These calculated values have been blurred a little, so none is exact

{"formula": "α-Al2O3", "case": "+1 state of K(i)", "xc": "approximate r2SCAN", "energy barrier for diffusion (excluding formation) (within the (0 0 1) plane) [eV]": 2.17}
{"formula": "WSe2", "sg": "P63/mmc", "case": "S migration by the interstitial mechanism, bulk 2H, charge 0", "xc": "approximate r2SCAN", "diffusion barrier (within the (0 0 1) plane) [eV]": 0.88}
{"formula": "InGaAs2", "case": "Fe interstitial, q = +2, ordered zinc-blende, unpaired electrons: 4", "xc": "approximate r2SCAN", "remark": "The search reached its limit of time before it had tried every likely hop, so a lower path is likelier than usual", "hopping barrier for long-range diffusion (within the (0 0 1) plane) [eV]": 0.9}
{"formula": "rock-salt MgO", "case": "interstitial Zn atom in charge state +2", "xc": "approximate HSE06", "rate-limiting migration barrier (in all three dimensions) [eV]": 0.88}
{"formula": "InP", "sg": "F-43m", "case": "Ti in interstitial configuration in charge state +2, zinc-blende, unpaired electrons: 2", "xc": "approximate r2SCAN", "energy barrier for diffusion (excluding formation) (in all three dimensions) [eV]": 1.43}
{"formula": "ZnO", "case": "interstitially diffusing C carrying total charge +4, wurtzite", "xc": "approximate r2SCAN", "kinetic barrier to long-range diffusion (within the (0 0 1) plane) [eV]": 0.72}
{"formula": "silicon", "case": "Zr interstitial with charge 0, unpaired electrons: 2", "xc": "approximate HSE06", "remark": "At the lowest form or the saddle a carrier is only weakly bound, and spreads over much of the supercell", "diffusion barrier (in all three dimensions) [eV]": 2.3}
{"formula": "TaN", "sg": "P-6m2", "case": "Ta-site Cu with an adjacent Ta vacancy, WC-type", "xc": "approximate r2SCAN", "remark": "2 of the search's elastic bands or relaxations gave no result, which could hide a lower path", "activation energy for migration (within the (0 0 1) plane) [eV]": 2.78}
{"formula": "rutile GeO2", "case": "S on O moving with a neighbouring V_O in charge state 0", "xc": "approximate HSE06", "hopping barrier for long-range diffusion (in all three dimensions) [eV]": 3.7}
{"formula": "GaAs", "sg": "F-43m", "case": "interstitial He diffusion, zinc-blende, charge 0", "xc": "approximate r2SCAN", "kinetic barrier to long-range diffusion (in all three dimensions) [eV]": 0.36}
{"formula": "germanium", "case": "As atom at an interstitial site [0], unpaired electrons: 1", "xc": "approximate r2SCAN", "long-range migration barrier (in all three dimensions) [eV]": 0.18}
{"formula": "ZnS", "case": "Ni on interstitial sites [+1], zinc-blende, unpaired electrons: 1", "xc": "approximate r2SCAN", "remark": "The lowest form's or the saddle's largest moves, in the smaller cell and then in HSE06, add up to over 0.8 Å, so HSE06's value is less sure", "long-range migration barrier (in all three dimensions) [eV]": 0.23}
{"formula": "HfO2", "sg": "P21/c", "case": "migration of interstitial N, monoclinic, charge -3", "xc": "approximate r2SCAN", "remark": "The r2SCAN search in 96 sites also met a path whose top is at only about 1.3 eV", "migration barrier (within the (1 0 0) plane) [eV]": 2.09}
{"formula": "CaF2", "sg": "Fm-3m", "case": "mobile interstitial Al in charge state +3, fluorite-type", "xc": "approximate r2SCAN", "remark": "2 of the search's elastic bands or relaxations gave no result, which could hide a lower path", "migration barrier (in all three dimensions) [eV]": 1.97}
{"formula": "Ti", "sg": "P63/mmc", "case": "Co_Ti with a neighbouring V_Ti, hcp", "xc": "approximate r2SCAN", "remark": "The search reached its limit of time before it had tried every likely hop, so a lower path is likelier than usual", "energy barrier for diffusion (excluding formation) (in all three dimensions) [eV]": 1.2}
{"formula": "Sc2O3", "case": "interstitial Ga atom, q = +3, bixbyite", "xc": "approximate r2SCAN", "migration enthalpy (in all three dimensions) [eV]": 1.56}
{"formula": "bulk hexagonal BN", "case": "interstitial Fe atoms in the 0 charge state, unpaired electrons: 2", "xc": "approximate r2SCAN", "hopping barrier for long-range diffusion (within the (0 0 1) plane) [eV]": 1.21}
{"formula": "Y3Al5O12", "sg": "Ia-3d", "case": "B interstitial with charge +3, garnet", "xc": "approximate r2SCAN", "migration enthalpy (in all three dimensions) [eV]": 1.25}